Rough figures, taken from calculations and perturbed at random

We ran approximate HSE06 on the (V$_{\mathrm{O}}$ + Al$_{\mathrm{Ge}}$) complex in rutile germanium dioxide and found that its (1+/1-) transition level above the valence band is 2.88 eV.
We ran approximate HSE06 on the (Au$_{\mathrm{Si}}$ + Al$_{\mathrm{Si}}$) complex in silicon-I and found that its E$_{b}$ for (Al$_{\mathrm{Si}}$-Au$_{\mathrm{Si}}$)$^{1-}$ formed from Al$_{\mathrm{Si}}^{1-}$ + Au$_{\mathrm{Si}}^{0}$ (positive means attraction) is 0.69 eV.
When the (V$_{\mathrm{O}}$ + F$_{\mathrm{O}}$) complex in bixbyite scandium oxide is calculated with approximate HSE06, the (1+/0) donor level above the valence band is 4.72 eV.
We ran approximate HSE06 on C on O's site next to F on O's site in monoclinic ZrO2 (P21/c) and found that its (5+/1-) transition level above the valence band is 2.12 eV.
When Hf$_{\mathrm{i}}$ migration in zincblende gallium phosphide (F$\bar{4}$3m, No. 216) (q=0, unpaired electrons: 2) is calculated with approximate r²SCAN, the 3D migration energy barrier E$_{m}$ is 0.82 eV.
We ran approximate HSE06 on the (O$_{\mathrm{i}}$ + H$_{\mathrm{i}}$) complex in bixbyite yttrium oxide and found that its (1+/1-) transition level below the conduction band is 5.01 eV.
When Al on Si's site next to interstitial Cu in α-quartz SiO2 (P3221) is calculated with approximate HSE06, the E$_{b}$ for (Al$_{\mathrm{Si}}$-Cu$_{\mathrm{i}}$)$^{0}$ formed from Al$_{\mathrm{Si}}^{1-}$ + Cu$_{\mathrm{i}}^{1+}$ (positive means attraction) is 1.39 eV.
We ran approximate HSE06 on the (O$_{\mathrm{C}}$ + Al$_{\mathrm{C}}$) complex in diamond (carbon) and found that its E$_{b}$ for (Al$_{\mathrm{C}}$-O$_{\mathrm{C}}$)$^{2-}$ formed from Al$_{\mathrm{C}}^{1-}$ + O$_{\mathrm{C}}^{1-}$ (positive means attraction) is 3.12 eV.